A fitted model's guesses for known or invented materials:

ML-HSE06 with spin–orbit coupling run on In0.0625Ga0.9375As0.5625Sb0.4375/Hg0.5Cd0.5S on InP(110) (remark: this method failed a lab check) finished: conduction band discontinuity ΔE_c (positive if higher in the second layer) = -0.7 eV
ML-HSE06 with spin–orbit coupling run on GaAs0.3125Sb0.6875/In0.1875Al0.0625Ga0.75As0.75Sb0.25 interface on a (001) InP substrate (remark: this method failed a lab check) finished: conduction band discontinuity ΔE_c (positive if higher in the second layer) = -0.3 eV
ML-HSE06 with spin–orbit coupling run on In0.125Al0.125Ga0.75As/AlAs0.3125P0.625Sb0.0625 on GaAs(001) (remark: this method failed a lab check) finished: conduction band discontinuity ΔE_c (positive if higher in the second layer) = -0.1 eV
ML-HSE06 with spin–orbit coupling run on AlAs0.375Sb0.625/In0.4375Al0.5625As on GaAs0.875Sb0.125(001) (remark: this method failed a lab check) finished: conduction band discontinuity ΔE_c (positive if higher in the second layer) = 0.0 eV
ML-HSE06 with spin–orbit coupling run on GaAs0.125P0.875/GaAs0.75P0.25 on Al0.125Ga0.875P(001) (remark: this method failed a lab check) finished: conduction band discontinuity ΔE_c (positive if higher in the second layer) = 0.0 eV
ML-HSE06 with spin–orbit coupling run on In0.125Al0.6875Ga0.1875As/AlAs0.25P0.75 interface on a (110) GaAs substrate (remark: this method failed a lab check) finished: conduction band discontinuity ΔE_c (positive if higher in the second layer) = -0.3 eV
ML-HSE06 with spin–orbit coupling run on In0.6875Al0.3125As0.75P0.25/In0.3125Ga0.6875As interface on a (110) InP substrate (remark: this method failed a lab check) finished: conduction band discontinuity ΔE_c (positive if higher in the second layer) = -0.4 eV
ML-HSE06 with spin–orbit coupling run on In0.4375Ga0.5625As/AlAs0.5Sb0.5 interface on a (001) In0.125Al0.875Sb substrate (remark: this method failed a lab check) finished: conduction band discontinuity ΔE_c (positive if higher in the second layer) = 1.0 eV
ML-HSE06 with spin–orbit coupling run on GaAs/AlAs0.5625P0.4375 on GaP(001) (remark: this method failed a lab check) finished: conduction band discontinuity ΔE_c (positive if higher in the second layer) = -0.5 eV
ML-HSE06 with spin–orbit coupling run on In0.625Al0.375As/Al0.5Ga0.5Sb on InP(001) (remark: this method failed a lab check) finished: conduction band discontinuity ΔE_c (positive if higher in the second layer) = 0.6 eV
ML-HSE06 with spin–orbit coupling run on In0.9375Ga0.0625As0.9375Sb0.0625/In0.0625Ga0.9375As0.125Sb0.875 interface on a (001) GaP substrate (remark: this method failed a lab check) finished: conduction band discontinuity ΔE_c (positive if higher in the second layer) = 0.6 eV
ML-HSE06 with spin–orbit coupling run on gallium antimonide/In0.3125Al0.1875Ga0.5As interface on a (001) GaAs substrate (remark: this method failed a lab check) finished: conduction band discontinuity ΔE_c (positive if higher in the second layer) = -0.2 eV
ML-HSE06 with spin–orbit coupling run on gallium arsenide/ZnS0.5Se0.3125Te0.1875 interface on a (001) GaAs substrate (remark: this method failed a lab check) finished: conduction band discontinuity ΔE_c (positive if higher in the second layer) = 0.2 eV
ML-HSE06 with spin–orbit coupling run on InAs0.8125Sb0.1875/In0.1875Al0.375Ga0.4375As interface on a (001) InP substrate (remark: this method failed a lab check) finished: conduction band discontinuity ΔE_c (positive if higher in the second layer) = 0.6 eV
ML-HSE06 with spin–orbit coupling run on In0.125Al0.875As0.0625Sb0.9375/In0.3125Ga0.6875As0.625Sb0.375 interface on a (001) GaSb substrate (remark: this method failed a lab check) finished: conduction band discontinuity ΔE_c (positive if higher in the second layer) = -1.1 eV
ML-HSE06 with spin–orbit coupling run on In0.0625Al0.9375As0.25Sb0.75/In0.0625Al0.9375As on InP(001) (remark: this method failed a lab check) finished: conduction band discontinuity ΔE_c (positive if higher in the second layer) = -0.2 eV
ML-HSE06 with spin–orbit coupling run on Al0.75Ga0.25N/In0.0625Ga0.9375N interface on a (0001) AlN substrate (remark: this method failed a lab check) finished: conduction band discontinuity ΔE_c (positive if higher in the second layer) = -1.2 eV
ML-HSE06 with spin–orbit coupling run on indium phosphide/MgS0.8125Se0.1875 interface on a (110) GaAs substrate (remark: this method failed a lab check) finished: conduction band discontinuity ΔE_c (positive if higher in the second layer) = 0.7 eV
ML-HSE06 with spin–orbit coupling run on GaAs0.25Sb0.75/In0.25Al0.375Ga0.375Sb interface on a (001) GaSb substrate (remark: this method failed a lab check) finished: conduction band discontinuity ΔE_c (positive if higher in the second layer) = 0.6 eV
ML-HSE06 with spin–orbit coupling run on In0.5625Al0.4375P/AlAs0.625P0.25Sb0.125 interface on a (001) GaAs substrate (remark: this method failed a lab check) finished: conduction band discontinuity ΔE_c (positive if higher in the second layer) = -0.2 eV
ML-HSE06 with spin–orbit coupling run on In0.125Ga0.875As/In0.5625Al0.3125Ga0.125P interface on a (001) GaAs substrate (remark: this method failed a lab check) finished: conduction band discontinuity ΔE_c (positive if higher in the second layer) = 0.4 eV
ML-HSE06 with spin–orbit coupling run on In0.625Al0.1875Ga0.1875P/gallium phosphide interface on a (001) In0.0625Ga0.9375P substrate (remark: this method failed a lab check) finished: conduction band discontinuity ΔE_c (positive if higher in the second layer) = 0.2 eV
ML-HSE06 with spin–orbit coupling run on GaAs0.1875Sb0.8125/indium arsenide interface on a (001) InP substrate (remark: this method failed a lab check) finished: conduction band discontinuity ΔE_c (positive if higher in the second layer) = -0.9 eV
ML-HSE06 with spin–orbit coupling run on gallium arsenide/Ge0.9375Sn0.0625 interface on a (001) GaAs substrate (remark: this method failed a lab check) finished: conduction band discontinuity ΔE_c (positive if higher in the second layer) = -0.1 eV
ML-HSE06 with spin–orbit coupling run on In0.5Al0.1875Ga0.3125As/silicon interface on a (001) Ge substrate (remark: this method failed a lab check) finished: conduction band discontinuity ΔE_c (positive if higher in the second layer) = -0.5 eV
ML-HSE06 with spin–orbit coupling run on Si0.5Ge0.5/Si0.0625Ge0.84375Sn0.09375 interface on a (001) Si0.25Ge0.75 substrate (remark: this method failed a lab check) finished: conduction band discontinuity ΔE_c (positive if higher in the second layer) = 0.3 eV
ML-HSE06 with spin–orbit coupling run on InAs/CdS0.75Se0.25 on InP(001) (remark: this method failed a lab check) finished: conduction band discontinuity ΔE_c (positive if higher in the second layer) = 0.2 eV
ML-HSE06 with spin–orbit coupling run on Si0.46875Ge0.40625Sn0.125/CdS0.4375Se0.5625 interface on a (001) GaAs substrate (remark: this method failed a lab check) finished: conduction band discontinuity ΔE_c (positive if higher in the second layer) = -0.5 eV
ML-HSE06 with spin–orbit coupling run on Zn0.125Cd0.875Se0.875Te0.125/Zn0.3125Cd0.1875Mg0.5S0.4375Se0.5625 on GaSb(110) (remark: this method failed a lab check) finished: conduction band discontinuity ΔE_c (positive if higher in the second layer) = 0.4 eV
ML-HSE06 with spin–orbit coupling run on Al0.1875Ga0.8125As/Al0.5Ga0.5As0.8125Sb0.1875 on GaAs(001) (remark: this method failed a lab check) finished: conduction band discontinuity ΔE_c (positive if higher in the second layer) = 0.2 eV
ML-HSE06 with spin–orbit coupling run on In0.875Al0.125As0.875Sb0.125/aluminum antimonide interface on a (001) GaSb substrate (remark: this method failed a lab check) finished: conduction band discontinuity ΔE_c (positive if higher in the second layer) = 1.2 eV
ML-HSE06 with spin–orbit coupling run on Al0.0625Ga0.9375Sb/In0.6875Al0.1875Ga0.125As0.75Sb0.25 interface on a (001) In0.625Al0.375As substrate (remark: this method failed a lab check) finished: conduction band discontinuity ΔE_c (positive if higher in the second layer) = -0.7 eV